Estimated by a model fitted to DFT

A copper atom at an interstitial site beside arsenic substituting for silicon in diamond cubic Si (Fd-3m) was studied in estimated HSE06, where its defect-pair binding energy for As_Si(+1) + Cu_i(0) → As_Si–Cu_i(+1) equals 0.04 eV.

Within estimated HSE06, a H atom at an interstitial site beside substitutional As on the Sn sublattice in rutile SnO2 (P42/mnm) is found to have a binding energy (positive if they attract) (As_Sn(+1) + H_i(+1) → As_Sn–H_i(+2)) of -0.15 eV.

Zn on the Al site beside Sn at an Al site in sapphire (Al2O3) was studied in ML-HSE06 (remark: shallow levels aren't counted), where its ε(+2/+1) − E_V equals 0.15 eV.

Within ML-estimated r2SCAN, the Si interstitial carrying total charge +2 in tetragonal ZrO2 is found to have a long-range migration barrier of 1.72 eV.

Within ML-estimated r2SCAN, the Sr_Sc-V_Sc pair with charge -4 in bixbyite Sc2O3 is found to have a hopping barrier for long-range diffusion of 2.71 eV.

Within ML-HSE06, a C_O substitution paired with an I atom occupying an O site in α-quartz SiO2 is found to have a binding energy associated with C_O(-2) + I_O(+1) → C_O–I_O(-1) of 3.44 eV.

The 1NN complex of a single Sc atom replacing Ca with a single Ga atom replacing F in fluorite CaF2 was studied in surrogate HSE06, where its binding energy evaluated at mid-gap equals 1.02 eV.

Within surrogate HSE06, an extra F atom between lattice sites in the first coordination shell of a single Be atom replacing Si in Si2N2O (Cmc21) (remark: shallow levels aren't counted) is found to have a (-1/-2) level measured from the valence band maximum of 2.96 eV.